Surrogate-model predictions

crystal  space group  case  theory  remark  result
cuprite Cu2O  -  S on O's site next to interstitial C  estimated HSE06  -  binding energy (positive if they attract) (S_O(0) + C_i(+1) → S_O–C_i(+1)) 0.28 eV
HfO2  Pca21  Li on Hf's site next to N on O's site  estimated HSE06  -  binding energy (attraction positive) for Li_Hf(0) + N_O(+4) → Li_Hf–N_O(+4) 4.53 eV
CuAu-type InGaAs2  -  Y at an In site next to a H atom at an interstitial site, an ordered alloy  ML-predicted HSE06  -  binding energy with the Fermi level at the conduction band's bottom 0.17 eV
monoclinic ZrO2  P21/c  one As atom in place of a host Zr atom in the first coordination shell of the Ba-on-Zr substitution  ML-estimated HSE06  -  Fermi-level-dependent binding energy at the conduction band's bottom -0.58 eV
wurtzite ZnO  -  Li substituting for Zn with the Ge-on-Zn substitution as its nearest neighbour  ML-estimated HSE06  -  binding energy in the neutral charge state 3.28 eV
diamond-cubic Ge  Fd-3m  complex of F on the Ge site and Si on the Ge site  ML-predicted HSE06  -  binding energy of the pair in charge state +2 0.3 eV
SiC  P63mc  mobile interstitial Ni in charge state +1, 4H  estimated r2SCAN  -  diffusion barrier 1.69 eV
α-Al2O3  -  nearest-neighbour pair of Ta on the Al sublattice and Zn occupying one Al site  ML-HSE06  -  binding energy for E_F pinned at mid-gap 1.15 eV
wurtzite GaN  -  Cl at a site normally held by N and S substituting for N on neighbouring sites  ML-HSE06  -  binding energy at E_F = mid-gap -0.86 eV
LaAlO3  R-3c  mobile interstitial Ca with charge +2, rhombohedral  estimated r2SCAN  -  migration enthalpy 1.64 eV
CdTe  F-43m  Br migration by the vacancy mechanism, zinc-blende, on Te's site, paired with a vacancy of Te, charge +3  ML-r2SCAN  -  migration enthalpy 1.36 eV
α-quartz GeO2  P3121  Mg_Ge-N_O pair  ML-HSE06  shallow levels aren't counted  (0/-1) level measured from the valence band maximum 3.37 eV
α-quartz SiO2  P3221  substitutional Hf on the Si sublattice next to an extra, interstitial Si atom  estimated HSE06  shallow levels aren't counted  transition level above valence band (+3/+2) 0.17 eV
bulk 2H-WS2  -  Mg_W substitutional defect in the first coordination shell of a vacant W site  ML-estimated HSE06  -  Fermi-level-dependent binding energy at the conduction band's bottom -0.65 eV
h-BN  -  Mg_B substitutional defect and Ca at a site normally held by B side by side  surrogate HSE06  shallow levels aren't counted  transition level above valence band (+2/+1) 0.55 eV
cubic diamond (C)  -  interstitial Li paired with an extra, interstitial O atom  ML-predicted HSE06  shallow levels aren't counted  thermodynamic +1/-1 level above the valence band 2.84 eV